{"formula": "Y2Pt2Cu", "sg": "Immm", "xc": "ML-r2SCAN", "imaginary dielectric function ε2 (interband only) at 0.75 eV": 41.8}
{"formula": "CuIrO2", "sg": "Cm", "xc": "ML-r2SCAN", "widest gap in the phonon density of states [1/cm]": 66}
{"formula": "cubic ZnS (111)A grown on AgGaS2 (101)", "xc": "ML-r2SCAN+rVV10", "minimum interfacial distance [angstrom]": 2.29}
{"formula": "RaSr3Sn2", "sg": "Pmc21", "xc": "ML-r2SCAN", "largest squared electromechanical coupling factor for thickness-shear vibration [%]": 0.7}